Approximate values from a learned model

Pd5In3 on GaP(001)
functional: ML-r2SCAN with HSE06 band edges
remark: this method failed a lab check
electron barrier: 1.34 eV

V2AlC/diamond (110)
functional: ML-r2SCAN with HSE06 band edges
remark: this method failed a lab check
electron barrier: 4.40 eV

Cr3Ge/ZnSe (001)
functional: ML-r2SCAN with HSE06 band edges
remark: this method failed a lab check
electron barrier: 1.22 eV

YZn3/c-BN (001)
functional: ML-r2SCAN with HSE06 band edges
remark: this method failed a lab check
electron barrier: 3.28 eV

Ni3Sb/diamond (110)
functional: ML-r2SCAN with HSE06 band edges
remark: this method failed a lab check
electron barrier: 4.18 eV

Hf3Si2 on GaN(10-10)
functional: ML-r2SCAN with HSE06 band edges
remark: this method failed a lab check
electron barrier: 0.66 eV

Nb6C5 on 6H-SiC(0001)
functional: ML-r2SCAN with HSE06 band edges
remark: this method failed a lab check
electron barrier: 0.22 eV

Ni5Ga3 on Ge(111)
functional: ML-r2SCAN with HSE06 band edges
remark: this method failed a lab check
electron barrier: 0.61 eV

Ta3Sn on Si(001)
functional: ML-r2SCAN with HSE06 band edges
remark: this method failed a lab check
electron barrier: 0.40 eV

Pt3Sn/AlSb (001)
functional: ML-r2SCAN with HSE06 band edges
remark: this method failed a lab check
electron barrier: 0.99 eV

TiC/GaN (000-1)
functional: ML-r2SCAN with HSE06 band edges
remark: this method failed a lab check
electron barrier: 0.13 eV

Zr3Si2/6H-SiC (000-1)
functional: ML-r2SCAN with HSE06 band edges
remark: this method failed a lab check
electron barrier: 0.99 eV

Mo2C on β-Ga2O3(-201)
functional: ML-r2SCAN with HSE06 band edges
remark: this method failed a lab check
electron barrier: 0.17 eV

LaIr2/ZnS (001)
functional: ML-r2SCAN with HSE06 band edges
remark: this method failed a lab check
electron barrier: 0.87 eV

HfGa3 on AlGaAs2(001)
functional: ML-r2SCAN with HSE06 band edges
remark: this method failed a lab check
electron barrier: 0.85 eV

CoGa3 on Si(001), with segregated Ti
functional: ML-r2SCAN with HSE06 band edges
remark: this method failed a lab check
electron barrier: 0.39 eV

RuO2/O-terminated diamond (100)
functional: ML-r2SCAN with HSE06 band edges
remark: this method failed a lab check
electron barrier: 3.13 eV

ScPt/SiGe (100)
functional: ML-r2SCAN with HSE06 band edges
remark: this method failed a lab check
electron barrier: 0.40 eV

ZrPt3/ZnS (110)
functional: ML-r2SCAN with HSE06 band edges
remark: this method failed a lab check
electron barrier: 1.46 eV

Rh2Sb on InAs(110)
functional: ML-r2SCAN with HSE06 band edges
remark: this method failed a lab check
electron barrier: -0.37 eV

PdCu/Si (111)
functional: ML-r2SCAN with HSE06 band edges
remark: this method failed a lab check
electron barrier: 0.61 eV

Lu5Si3/Si (110), with segregated Pt
functional: ML-r2SCAN with HSE06 band edges
remark: this method failed a lab check
electron barrier: 0.41 eV

AuIn2 on AlGaN2(000-1)
functional: ML-r2SCAN with HSE06 band edges
remark: this method failed a lab check
electron barrier: 2.74 eV

MoNi3/InAs (100)
functional: ML-r2SCAN with HSE06 band edges
remark: this method failed a lab check
electron barrier: -0.33 eV

ScB12/Si (111)
functional: ML-r2SCAN with HSE06 band edges
remark: this method failed a lab check
electron barrier: 0.42 eV

NbNi3/GaN (10-10)
functional: ML-r2SCAN with HSE06 band edges
remark: this method failed a lab check
electron barrier: 0.92 eV

WIr3/AlN (10-10)
functional: ML-r2SCAN with HSE06 band edges
remark: this method failed a lab check
electron barrier: 3.04 eV

ScNiSi on Si(110), with segregated Ca
functional: ML-r2SCAN with HSE06 band edges
remark: this method failed a lab check
electron barrier: 0.31 eV

ErGa2 on Si(111)
functional: ML-r2SCAN with HSE06 band edges
remark: this method failed a lab check; 4f levels left out
electron barrier: 0.30 eV

ZrTe3/GaN (0001)
functional: ML-r2SCAN with HSE06 band edges
remark: this method failed a lab check
electron barrier: 0.36 eV

Nb3Ir/InGaAs2 (001)
functional: ML-r2SCAN with HSE06 band edges
remark: this method failed a lab check
electron barrier: -0.06 eV

Pt3Si/GaP (100)
functional: ML-r2SCAN with HSE06 band edges
remark: this method failed a lab check
electron barrier: 1.30 eV